Every entry in this file is a machine-learned estimate of what the listed functional would return, not a calculated or measured result. Some random noise has been added.

The ML-estimated r2SCAN functional places the work of adhesion (energy per area to part the interface into relaxed surfaces, leaving the impurity where the energy is lower) for the W(110)/LaPO$_{4}$(010) interface after the addition of 9.3 atoms/nm² of N (remark: not checked against measurements) at 0.3 J/m2.
The value we adopt for the ML-estimated r2SCAN relaxed adhesion energy (work per area to split the interface, minimized over which surface keeps the impurity) of a layer of Rh(111) on a substrate of LaAlO$_{3}$(10-10) with N at an areal density of 5.7 nm^-2 sandwiched between them (remark: not checked against measurements) is 0.7 J/m2.
As for La$_{2}$SiO$_{5}$(-101) covered first with P at an areal density of 6.9 nm^-2 and then with Mo(110) (remark: this method failed a lab check: a work of adhesion's change between two substrates), the work of separation (relaxed, with the impurity staying on whichever surface gives the lower energy) with ML-estimated r2SCAN+rVV10 comes out at 0.6 J/m2.
Based on ML-estimated r2SCAN+rVV10, the relaxed film-substrate work of separation for Ir(111) in contact with MoB$_{2}$(10-14) across an interface containing 1.1e15 atoms/cm² of Al (remark: this method has passed no lab check, and failed one on pairs that react) is estimated at 3.4 J/m2.
Our ML-estimated r2SCAN estimate of the work of adhesion (energy per area to part the interface into relaxed surfaces, leaving the impurity where the energy is lower) for an overlayer of TiN(001) on TaN-terminated Ta$_{2}$N(-12-11) with 4.9e14 F atoms per square centimetre at the buried interface (remark: not checked against measurements) is 0.5 J/m2.
Estimated work of separation (relaxed separated slabs minus the joined interface, per unit area, with the impurity on its preferred side) for the TiN(001)/Mo$_{2}$C(111) junction incorporating 9.5e14 atoms/cm² of F (remark: not checked against measurements) (ML-estimated r2SCAN): 1.15 J/m2.
Applied to Re(0001) deposited over an amount of B equivalent to 0.87 ML on Mo$_{2}$N(001) (remark: this method has passed no lab check, and failed one on pairs that react), ML-estimated r2SCAN+rVV10 gives the relaxed work of separation (cost per unit area of detaching the film, with the impurity on the more favourable face) as 4.10 J/m2.
For a system consisting of the Ag(111)/Ta$_{3}$N$_{5}$(011) junction incorporating 6.2e14 H atoms per square centimetre (remark: not checked against measurements), the ML-estimated r2SCAN impurity-modified work of separation is 0.3 J/m2.
System: MgF$_{2}$(101) coated with Nb(110), with 2.6 atoms/nm² of S at the boundary (remark: this method failed a lab check: a work of adhesion's change between two substrates); functional: ML-estimated r2SCAN+rVV10; relaxed separation energy per unit area: about 0.44 J/m2.
The relaxed separation energy per unit area that ML-estimated r2SCAN assigns to the Ru(0001)/Zr-terminated ZrB$_{2}$(0001) boundary decorated with a sheet density of 6.4e14 Mg atoms per cm² (remark: not checked against measurements) is 1.9 J/m2.
We report the ML-estimated r2SCAN work of adhesion (energy per area to part the interface into relaxed surfaces, leaving the impurity where the energy is lower) for the Bi(0001)/ZnO(10-10) junction incorporating 1.3e15 Si atoms per square centimetre (remark: not checked against measurements) as about 0.5 J/m2.
The ML-estimated r2SCAN data give the relaxed separation work (lower of the values for leaving the impurity on the film or on the substrate) for Rh(111)/Sr-terminated SrHfO$_{3}$(101) with 7.5e14 H atoms per square centimetre between film and substrate (remark: not checked against measurements) as 0.6 J/m2.
Density functional theory with ML-estimated r2SCAN+rVV10 puts the relaxed adhesion energy (work per area to split the interface, minimized over which surface keeps the impurity) for TiN(110) covered first with C at a coverage of 0.90 ML and then with Ag(111) (remark: this method has passed no lab check, and failed one on pairs that react) at 1.02 J/m2.
The work of adhesion (energy per area to part the interface into relaxed surfaces, leaving the impurity where the energy is lower) for the Cu(111)/B-terminated TaB$_{2}$(0001) junction incorporating an amount of C equivalent to 3/4 ML (remark: this method has passed no lab check, and failed one on pairs that react), according to ML-estimated r2SCAN+rVV10, is 1.23 J/m2.
